Approximate values from a learned model for known or invented materials

Calculations on La on Hg's site in Sr2HgSe3 in Cc (in the growth that favours it most) with ML-r2SCAN+rVV10 with HSE06 band edges (remark: further charges may be stable) yield an energy of defect formation with the Fermi level at the gap centre of 1.11 eV.

With an ML model of the study of a defect (r2SCAN, against HSE06's band edges), we obtain for a H interstitial in Cd2Ge2AsSb3 in #5 (remark: further charges may be stable) a defect formation energy E_f (E_F at midgap, most favorable chemical potentials) of 1.34 eV.

Calculations on a vacancy on the S sublattice in BiSb3S6 in #11 (in the growth that favours it most) with ML-r2SCAN+rVV10 with HSE06 band edges (remark: further charges may be stable) yield an energy of defect formation with the Fermi level at the gap centre of 0.35 eV.

With ML-r2SCAN with HSE06 band edges, we obtain for Zn replacing Ba in TiSrBaGeO6 in #216 (in the growth that favours it most) (remark: further charges may be stable) an energy of defect formation with the Fermi level at the gap centre of 2.15 eV.

Calculations on H vacancy in CaInH5 in P4332 (in the growth that favours it most) with ML-r2SCAN with HSE06 band edges (remark: further charges may be stable) yield an energy of defect formation with the Fermi level at the gap centre of 0.45 eV.

With an ML model of the study of a defect (r2SCAN, against HSE06's band edges), we obtain for a H interstitial in AlInTeO6 in #150 (remark: further charges may be stable) a defect formation energy E_f (E_F at midgap, most favorable chemical potentials) of -0.08 eV.

With ML-r2SCAN with HSE06 band edges, we obtain for F replacing Se in TiMgCu2Se2S2 in #42 (in the growth that favours it most) (remark: further charges may be stable) an energy of defect formation with the Fermi level at the gap centre of 1.74 eV.

With ML-r2SCAN with HSE06 band edges, we obtain for a vacancy on the Ta sublattice in Ta3AgO8 in #15 (in the growth that favours it most) (remark: further charges may be stable) an energy of defect formation with the Fermi level at the gap centre of 2.73 eV.